Machine-learning estimates, not calculations

We ran ML-predicted r2SCAN on Re_Si bound to a nearest-neighbour Si vacancy, q = +1 in 4H-SiC and found that its migration energy is 5.24 eV.